Properties predicted by machine learning for possibly hypothetical materials.

Q: What does ML-r2SCAN give for an Al3Si/a-ZrO2 gate stack (remark: a learned potential made the glass)?
A: The unrelaxed interfacial separation energy per unit area is 2.27 J/m2.

Q: What does ML-r2SCAN give for a largely disordered IrLu/a-Al2O3 gate stack (remark: a learned potential made the glass)?
A: The unrelaxed interfacial separation energy per unit area is 4.15 J/m2.

Task: estimate the ML-r2SCAN result for a crystalline Ti3Pt/a-ZrO2 gate stack, with 4.5 O/nm² at the interface (remark: a learned potential made the glass).
Answer: unrelaxed interfacial separation energy per unit area 4.36 J/m2

Task: estimate the ML-r2SCAN result for a crystalline Mo3ScN4/a-HfO2 gate stack (remark: a learned potential made the glass).
Answer: unrelaxed interfacial separation energy per unit area 2.17 J/m2

Q: What does ML-r2SCAN give for a crystalline TiYC2/a-HfSiO4 gate stack (remark: a learned potential made the glass)?
A: The unrelaxed interfacial separation energy per unit area is 2.76 J/m2.

Task: estimate the ML-r2SCAN result for an InW/a-SiO2 gate stack (remark: a learned potential made the glass).
Answer: unrelaxed interfacial separation energy per unit area 0.07 J/m2

Task: estimate the ML-r2SCAN result for a crystalline TaAlC2/a-SiO2 gate stack (remark: a learned potential made the glass).
Answer: unrelaxed interfacial separation energy per unit area 1.11 J/m2

Q: What does ML-r2SCAN give for a crystalline MgMo/a-ZrO2 gate stack (remark: a learned potential made the glass)?
A: The unrelaxed interfacial separation energy per unit area is 2.76 J/m2.